Estimates, from a fitted model

For each compound: ML-estimated energy gap [eV]; ML-estimated formation enthalpy [eV/atom]; ML-estimated Vickers hardness H_V [gigapascals]; ML-estimated melting point [K]; ML-estimated bulk modulus B [GPa]
Ru0.8Zn0.2O2 is 0.27 -1.2 11.7 1480 220
CuBAuS3 is 1.7 -0.28 3.23 1065 71
Rb0.6Cs0.4SnIBr2 is 1.7 -1.2 0.501 659 14
SnPbSe3 is 0.66 -0.46 1.10 946 36
Sr2S3 (I41md) is 2.5 -1.9 2.52 1412 49
K0.06Na0.94AsSe2 is 1.9 -0.61 0.78 705 20
K2InAgBr6 (Fm-3m) is 2.5 -1.3 0.72 752 23
HfYAgSe4 is 1.3 -1.4 2.24 1545 62
Fe0.9Ni0.1Si2 is 0.55 -0.32 11.5 1508 170
FeBi2S4Cl is 0.80 -0.54 1.17 1006 40
Cs2CuCl2.33Br1.67 is 2.0 -1.6 0.91 681 15
SrV2(HO2)4 is 3.0 -2.0 3.85 850 48
SmLaO3 is 5.2 -3.8 6.3 2512 140
Ba8Mn4S15 is 1.6 -1.8 2.08 1482 44
Li0.9Zn0.1Ge1.94Ga0.06N3 is 3.7 -0.49 13.4 1597 140
In1.72Ga0.28CuS3.5 is 1.6 -0.68 3.06 1238 63